Machine-learning estimates, not calculations

ML-predicted r²SCAN+rVV10 predicts that CrN (100) covered by KSmS2 (0001) has a work of separation of 0.34 J/m².
ML-predicted r²SCAN+rVV10 predicts that CuGaS2 (101) covered by orthorhombic BaTiO3 (010) has a work of separation of 1.1 J/m².